Estimates, from a fitted model

# ML-estimated phonon thermal conductivity [W/m·K]; ML-estimated formation enthalpy [eV/atom]; ML-estimated Debye temperature [K]
PrAsRu: 4.3 -1.0 260
K₂Sb₁₄Sn₂Sr₃Zn₁₅: 1.2 -0.37 200
Ge(P3S4)2: 2.5 -0.26 240
Ba₃InSb₃: 0.74 -1.0 170
Sr₀.₀₇₅₂Yb₀.₈₆₄₈Fe₄I₁₂.₀₇: 0.69 -0.58 120
Eu₀.₉₆Co₄Se₁₁.₉₁B₀.₀₃: 3.5 -0.54 280
NiOScSe: 4.2 -1.9 300
CoSnV: 10 -0.21 400